Estimates from a network trained on simulations for real and hypothetical materials:

With ML-DFT-HSE06, we obtain for rhombohedral AuRuBi in R-3m, #166 a predicted band gap of 0.00 eV.
Calculations on a neutral missing Fe atom in orthorhombic Ir2AgFe3 in Pmm2, #25 (Fe-rich limit) with ML-r²SCAN+rVV10 yield a formation energy of 1.36 eV.
With ML-HSE06+SOC, we obtain for the interface of In0.0625Al0.9375N with Mg0.375Cd0.125Zn0.5O on a (0001) GaN substrate (remark: this method failed a lab check) a hole barrier from the first layer into the second of -0.31 eV.
Calculations on cubic Rb2NaMoCl6 in Fm-3m, #225 with ML-r²SCAN+U+rVV10 yield a mean electron effective mass of 0.98 m_e.
Calculations on the interface of GaAs0.75P0.25 with AlAs0.875P0.125 on a (001) AlAs0.25P0.75 substrate with ML-HSE06+SOC (remark: this method failed a lab check) yield a hole barrier from the first layer into the second of 0.53 eV.
Calculations on cubic RuSi (110) on top of CuMoS2 (110) [I-42d] with ML-r²SCAN+rVV10 with HSE06 band edges yield a valence offset (film less substrate) of 0.55 eV.
Calculations on monoclinic scandium monoselenide in Cm, #8 with ML-DFT-r2SCAN yield a predicted band gap of 0.00 eV.
Calculations on Ce(111) on Ta2C(01−12) (anti-CdI2 structure) with ML-r²SCAN+rVV10 (remark: this method failed a lab check) yield a work of separation of 3.35 J/m².
With ML-DFT-r2SCAN, we obtain for hexagonal Hf6IrAs2 in P-62m, #189 a bulk modulus of 152 GPa.
Calculations on In dissolved in Cu at 450 K with ML-DFT-r2SCAN yield a free energy of segregation to grain boundaries of -0.57 eV.
Calculations on hexagonal Ba4Nb2O9(10-10) surface in P-6, #174 with ML-r²SCAN+rVV10 yield an ionization energy of 3.80 eV.
Calculations on monoclinic Y6FeCu3Sb9Rh13 in C2/m, #12 with ML-DFT-r2SCAN yield a plasma frequency of 2.21 eV.
With ML-r²SCAN+rVV10, we obtain for a bilayer of MnIrTe4 (remark: this method failed a lab check) a work of separation of 0.543 J/m².
With ML-DFT-r2SCAN, we obtain for triclinic Hf6Al2Ni2Pd3Rh3 in P1, #1 a bulk modulus of 168 GPa.
With ML-r²SCAN+rVV10, we obtain for amorphous B43Si42Ni9Ta6 oxynitride with 39% N (remark: a learned potential made the glass) a formation energy of -1.95 eV/atom.
With ML-DFT-PBEsol, we obtain for monoclinic AgWSi2 in Pm, #6 a predicted band gap of 0.00 eV.
With ML-r²SCAN+rVV10 with HSE06 band edges, we obtain for Sb-site Te in hexagonal indium antimonide in P63mc, #186 (remark: further charges may be stable) a transition level above valence band (+1/0) of 0.35 eV.
With ML-r²SCAN+rVV10, we obtain for Cmc21 Ge2ON2(010) on R-3m CsICl2(11-20) (remark: this method failed a lab check) a work of separation of 0.63 J/m².
With ML-DFT-r2SCAN, we obtain for Ga6Co6Sn2Ge3Sb in Fmm2 a bulk modulus of 122 GPa.
With ML-r²SCAN with HSE06 band edges, we obtain for the LaH2/AlGaN2 (0001) metal-semiconductor junction (remark: this method failed a lab check) an electron barrier of 0.58 eV.
Calculations on trigonal SrCr(CO3)2 in P-31c, #163 with ML-HSE06, on the structure from r²SCAN+U yield an electronic permittivity of 2.82.
With ML-r²SCAN with HSE06 band edges, we obtain for Sn vacancy in Ca8MgSn3N8 in C2/m (in the growth that favours it most) (remark: further charges may be stable) a formation energy with Fermi level in mid gap of 2.30 eV.
With ML-DFT-r2SCAN, we obtain for orthorhombic MgSn2(001) surface in Fddd, #70 a surface energy of 0.43 J/m2.
Calculations on the (010) surface of BaMg2(GaO3)2 in P-1 (from the bulk band edges) with ML-DFT-HSE06 yield an ionization energy of 6.74 eV.
With ML-DFT-r2SCAN, we obtain for ScGaB in Cmmm a formation energy of -0.65 eV/atom.
With ML-DFT-HSE06, we obtain for glassy Si12Y9.8Sc9.8Al6O62.4 (remark: a learned potential made the glass) a predicted gap with tail states of 5.58 eV.
With ML-DFT-HSE06, we obtain for glassy germanium-silicon-sulfur (20 at.% Ge, 16 at.% Si and 64 at.% S) (remark: a learned potential made the glass) a predicted gap without tail states of 3.12 eV.
With ML-RPBE, we obtain for monoclinic CuCd4AlS6(10-1) surface in C2, #5 an adsorption energy of OH by RPBE of 0.37 eV.
Calculations on rhombohedral Bi4Se3 (0001)/orthorhombic BaTiO3 (010) with ML-r²SCAN+rVV10 with HSE06 band edges (remark: this method failed a lab check) yield an electron barrier of 0.83 eV.
Calculations on monoclinic germanium carbide in P21/m, #11 with ML-r²SCAN+rVV10 yield a predicted band gap of 0.06 eV.
With ML-r²SCAN+rVV10, we obtain for the cubic BP (110)/orthorhombic YGe (001) interface (remark: this method failed a lab check) a work of separation of 1.85 J/m².
Calculations on tetragonal Li2CoIn8 in P4/mmm, #123 with ML-DFT-r2SCAN yield a shear modulus of 22.2 GPa.